These calculated values have been blurred a little, so none is exact.

Within approximate r²SCAN, the 3D migration energy barrier E_m for migration of the indium interstitial in cubic CaF2 (Fm-3m, fluorite-type, q = +3) (remark: r2SCAN's barrier changed by -0.52 eV from the smaller supercell to the larger, so it may not be converged in the cell's size; In r2SCAN a form with the displaced host atom further from the guest, or the host further rearranged, lies up to 0.4 eV below the lowest compact form; The lowest form's or the saddle's largest moves, in the smaller cell and then in HSE06, add up to over 0.8 Å, so HSE06's value is less sure) comes to 1.90 eV.
Property: barrier to migration along the (0 0 1) plane; system: Hf migration by the interstitial mechanism in BN (P63/mmc, hexagonal, charge +2, unpaired electrons: 2); approximate HSE06 value: about 0.6 eV.
Estimated migration energy along [1 0 1] for migration of the platinum interstitial in monoclinic ZrO2 (P21/c, monoclinic, q = +2) (approximate HSE06): about 3.54 eV.
Density functional theory with approximate r²SCAN puts the 3D migration energy barrier E_m for migration of the boron interstitial in cubic Y2O3 (Ia-3, bixbyite, q = +3) at about 2.41 eV.
This section concerns the calcium–vacancy pair moving on the indium sublattice in cubic In2O3 (Ia-3, bixbyite, q = -4) (remark: The guest and the vacancy have formal charges of one sign, so they may repel, and be kept together only by the definition), whose 3D migration energy barrier E_m in approximate r²SCAN is about 2.1 eV.
Turning to migration of the chromium interstitial in hexagonal Si3N4 (P63/m, β-phase, q = +1, unpaired electrons: 5), the approximate r²SCAN migration energy along [0 0 1] amounts to about 0.29 eV.
Within the approximate r²SCAN approximation, the 3D migration energy barrier E_m for migration of the chlorine interstitial in GaAs (q = +1) takes the value 0.58 eV.
Approximate HSE06 3D migration energy barrier E_m for migration of the platinum interstitial in hexagonal BeO (P63mc, wurtzite, q = +2): about 1.26 eV.
Approximate r²SCAN | C migration by the interstitial mechanism in AlAs (F-43m, zinc-blende, charge -2) | 3D migration energy barrier E_m | about 1.27 eV
Q: What is the approximate r²SCAN 3D migration energy barrier E_m for Zn migration by the interstitial mechanism in In2O3 (Ia-3, bixbyite, charge +2)? A: 0.51 eV.
The 3D migration energy barrier E_m obtained with approximate r²SCAN for migration of the gold interstitial in rhombohedral Al2O3 (R-3c, corundum, q = -1) (remark: In r2SCAN a form with the displaced host atom further from the guest, or the host further rearranged, lies up to 0.1 eV below the lowest compact form) is about 1.23 eV.
[approximate r²SCAN] The 3D migration energy barrier E_m for migration of the palladium interstitial in tetragonal TiSrO3 (I4/mcm, tetragonal, q = +2) is 2.8 eV.
For migration of the indium interstitial in monoclinic HfO2 (P21/c, monoclinic, q = +1), the approximate HSE06 barrier to migration along the (1 0 0) plane is about 2.02 eV.
For the hafnium–vacancy pair moving on the aluminum sublattice in AlAs (q = -2), the 3D migration energy barrier E_m at the approximate HSE06 level of theory is about 1.85 eV.
With exchange and correlation described by approximate HSE06, the migration energy along [1 2 -1] for Co migration by the interstitial mechanism in LaAlO3 (R-3c, rhombohedral, charge +1) (remark: At the highest saddle the closed shell isn't the lowest electronic state; If the spin changes on the way, to 2 unpaired electrons, the barrier in r2SCAN could be as low as 1.99 eV; If the spin changes on the way, to 2 unpaired electrons, the barrier in HSE06 could be as low as 1.74 eV) is 3.35 eV.
